Surrogate-model predictions

## Nb(100)/hexagonal C(0001) junction
ML-predicted r2SCAN+rVV10 results
ideal work of separation: 1.4 J/m2

## YSF(0001)/MgCl2(0001) junction
ML-predicted r2SCAN+rVV10 results
ideal work of separation: 0.19 J/m2

## Ti5Se4(110)/Sr(10-10) junction
ML-predicted r2SCAN+rVV10 results
ideal work of separation: 1.23 J/m2

## YPt3(100)/VB2(10-12) junction
ML-predicted r2SCAN+rVV10 results
ideal work of separation: 4.89 J/m2

## Li(100)/Cu3Sn(001) junction
ML-predicted r2SCAN+rVV10 results
ideal work of separation: 1.78 J/m2

## AgInO2(01-12)/KPrTe2(10-14) junction
ML-predicted r2SCAN+rVV10 results
ideal work of separation: 0.83 J/m2

## ZrSi2(021)/HfGe2(021) junction
ML-predicted r2SCAN+rVV10 results
ideal work of separation: 3.03 J/m2

## Cmcm TlI(001) on I4/mmm Na2HgO2(110)
ML-predicted r2SCAN+rVV10 results
ideal work of separation: 0.5 J/m2

## Fm-3m AcH2(111) on P63/mmc Ta2GaC(0001)
ML-predicted r2SCAN+rVV10 results
ideal work of separation: 2.42 J/m2

## C2/m MgV2O6(001) on Pnma Ca2SiO4(110)
ML-predicted r2SCAN+rVV10 results
ideal work of separation: 1.06 J/m2

## Bi2Te3(0001)/GaSe(0001) (P63/mmc) junction
ML-predicted r2SCAN+rVV10 results
ideal work of separation: 0.21 J/m2

## YCu5(0001)/CaZn2As2(0001) junction
ML-predicted r2SCAN+rVV10 results
remark: this method failed a lab check: work of separation
ideal work of separation: 1.77 J/m2